Estimates from a network trained on simulations for known or invented materials (not first-principles results).

Crystal  Theory  Remark  Formation energy [eV/atom]
Ti0.43Nb0.39Si0.11W0.07O2.265 glass  ML-r2SCAN+rVV10  a learned potential made the glass  -2.98
Lu0.55Al0.3La0.15O1.5 glass  ML-r2SCAN+rVV10  a learned potential made the glass  -3.60
amorphous Hf36Al33Ti16Zr15 oxide  ML-r2SCAN+rVV10  a learned potential made the glass  -3.50
Hf0.4Si0.38Nb0.22O2.11 glass  ML-r2SCAN+rVV10  a learned potential made the glass  -3.21
amorphous Al70Si16Lu9Ba5 oxide  ML-r2SCAN+rVV10  a learned potential made the glass  -3.24
amorphous Zn63Sn20Si17 oxide  ML-r2SCAN+rVV10  a learned potential made the glass  -1.91
non-crystalline B19Co20Fe55Ti6  ML-r2SCAN meta-GGA  a learned potential made the glass  -0.01
amorphous Zn40Al36La24 oxide  ML-r2SCAN+rVV10  a learned potential made the glass  -2.79